These calculated values have been blurred a little, so none is exact

monoclinic HfO2 [P21/c], Nb on Hf's site next to Zr on Hf's site by approximate HSE -> (0/−) charge transition level above the VBM 4.44 eV
α-Al2O3 [R-3c, no. 167], fluorine-carbon pair (F(O)–C(O)) by approximate HSE (remark: C_O–F_O(-1) has rearranged away from the named sites) -> binding energy of the complex (positive if bound) for C(O)^{2-} + F(O)^{+} -> (C(O)-F(O))^{-} 1.91 eV
InGaZnO4 [P2/m, no. 10], vacancy-zinc pair (v(Ga)–Zn(Ga)), atomically ordered alloy by approximate HSE (remark: the host may rearrange around Zn_Ga–v_Ga(+2); Zn_Ga–v_Ga(+2) has rearranged away from the named sites; the host may rearrange around v_Ga(0); v_Ga can rearrange into a lower defect) -> binding energy of the complex (positive if bound) for p-type limit, EF = Ev 1.76 eV
monoclinic Ga2O3, tin-lithium pair (Sn(Ga)–Li(Ga)) by approximate HSE -> binding energy of the complex (positive if bound) for Li(Ga)^{2-} + Sn(Ga)^{+} -> (Li(Ga)-Sn(Ga))^{-} 1.24 eV